tetragonal GdZnPO [P4/nmm, #129]
functional: ML-HSE06 with spin-orbit coupling where it matters, over all directions
CBM effective mass: 0.39 m₀

K2Li2HfS4 [C222]
functional: ML-r²SCAN+rVV10
CBM effective mass: 1.00 m₀

trigonal Sr9Y2O12 [P-3m1, #164]
functional: ML-r²SCAN+rVV10
CBM effective mass: 0.66 m₀

CaAgF4 [I41/a]
functional: ML-r2SCAN meta-GGA
CBM effective mass: 20.0 m₀

cubic Ba9Sr6Ge4Pb6S10O25 [I2_13, #199]
functional: ML-r²SCAN+rVV10, without spin-orbit coupling, over all directions
CBM effective mass: 0.61 m₀

monoclinic Se2ClBr [C2/c, #15]
functional: ML-r²SCAN+rVV10
CBM effective mass: 0.53 m₀

monoclinic K2UPu2S6 [C2, #5]
functional: ML-r²SCAN+rVV10
CBM effective mass: 9.2 m₀

monoclinic Rb2H2As2O7 [C2/c, #15]
functional: ML-r2SCAN meta-GGA
CBM effective mass: 0.54 m₀

orthorhombic Cs6Y2Cl7F7 [Cmmm, #65]
functional: ML-r2SCAN meta-GGA
CBM effective mass: 6.1 m₀

tetragonal Ba4ZnGeTa2O12 [I4_1/amd, #141]
functional: ML-r2SCAN meta-GGA
CBM effective mass: 0.86 m₀

Na5Nd4Cu(BO3)6 [Cm]
functional: ML-r2SCAN meta-GGA
CBM effective mass: 0.81 m₀

monoclinic Na2TiO3 [Cc, #9]
functional: ML-r2SCAN meta-GGA
CBM effective mass: 4.1 m₀